Interstitial tellurium (Te_i) diffusion in Cu3Te2 in P-421m, No. 113 (path: the easiest) was studied in ML-r²SCAN on a learned potential's paths, where its migration barrier equals 0.3 eV.
ZnNi2BPt8 in P42/nnm, No. 134 was studied in ML-r2SCAN, where its plasma frequency equals 4.3 eV.
Within ML-HSE06 on a learned potential's paths, sulfur vacancy hopping in Tb4Si3S12 in P21/c, No. 14 (ion charge: 1, path: the easiest) is found to have a migration barrier of 1.0 eV.
Within ML-r²SCAN+rVV10, La4Sb3F3 in R-3m, No. 166 is found to have a mean electron effective mass of 0.4 electron masses.